Estimates for ideal, clean interfaces

| Formula | Method | Separation work [J/m²] |
|---|---|---|
| R-3m PtTe(0001) on Pm-3m NiAl(110) | ML-r2SCAN+rVV10 | 1.1 |